Estimates, from a fitted model

compound | ML-estimated melting point T_m [K]
Fm-3m Rb3PrI6 905
BaInTe3 1088
TiCdInGaS6 1144
Zn3Ga8Ge3S21 1295
Zn3Bi2Se2 1003
AsBi 716
RbAlCl4 552
P42/mnm LaO2 2529